Estimates from a network trained on simulations for real and hypothetical materials (not simulated directly)

formula; space group; theory; formation energy [eV per atom]
Y2Mg10Sc5Zn2; P4mm; ML-DFT (r2SCAN); -0.10
SrNi6As2; P4/mmm; ML-DFT (r2SCAN); -0.33
Ta12BaS16; Cm; ML-DFT (r2SCAN); -1.28
La5Dy2GeBi2Sb2; Immm; ML-r2SCAN+rVV10; -1.15
UFeNaSe3; Cmcm; ML-r2SCAN+rVV10; -1.16
PdNa2SeS; Cmc21; ML-DFT (r2SCAN); -0.98
Ca6In5N2; Pmmn; ML-DFT (r2SCAN); -0.74
TaV8W3; P3m1; ML-DFT (r2SCAN); -0.07
RbNaCaSiS4; P21; ML-hybrid DFT (HSE06); -1.45
Mg32TeSe25S6; P3m1; ML-DFT (r2SCAN); -1.48
YCe2LaRb4Se8; P-1; ML-r2SCAN+rVV10; -2.02
BaAl2Ge; P21/m; ML-DFT (r2SCAN); -0.41
IrSiTe; Pbca; ML-r2SCAN+rVV10; -0.56
Hf4NaN5; R-3m; ML-DFT-PBEsol; -1.66
Li2UO4; Pccn; ML-r2SCANh; -2.96
AgMo6C; P4mm; ML-DFT (r2SCAN); 0.11